Surrogate-model predictions

compound & space group & case & method & result \\
\hline
GaP & F-43m & Pt atom at an interstitial site, q = 0, zinc-blende & estimated r2SCAN & energy barrier for diffusion (excluding formation) 0.7 eV \\
CdTe & - & Sb in interstitial configuration in charge state +2, zinc-blende & ML-r2SCAN & rate-limiting migration barrier 0.93 eV \\
SiC & F-43m & Bi substituting C and migrating via a C vacancy in the -1 charge state, 3C & ML-HSE06 & migration barrier 5.6 eV \\
GeO2 & P42/mnm & +2 state of S_O with a neighbouring V_O, rutile & ML-estimated r2SCAN & diffusion barrier 2.53 eV \\
ZnS & - & interstitial Mo [0], zinc-blende & ML-r2SCAN & hopping barrier for long-range diffusion 1.02 eV \\
diamond & - & O interstitial [0] & ML-estimated r2SCAN & migration barrier 3.51 eV \\
TiO2 & - & Mo_Ti + V_Ti complex in the -2 charge state, rutile & estimated HSE06 & hopping barrier for long-range diffusion 2.32 eV \\
TiSi2 & Fddd & Be hopping via vacancies, C54, on Si's site, paired with a vacancy of Si & ML-estimated r2SCAN & migration barrier 0.87 eV \\
Al2O3 & - & vacancy-assisted Sb on Al sites (with V_Al) with charge -1, corundum & ML-predicted r2SCAN & migration enthalpy 2.6 eV \\
Cu2O & Pn-3m & interstitial aluminum diffusion, cuprite, charge +3 & ML-estimated r2SCAN & migration barrier 0.74 eV \\
Ga2O3 & - & P_O–V_O complex in the +1 charge state, β-phase & estimated r2SCAN & hopping barrier for long-range diffusion 2.49 eV \\
WSe2 & P63/mmc & B_int with charge +3, bulk 2H & ML-estimated r2SCAN & migration barrier 1.08 eV \\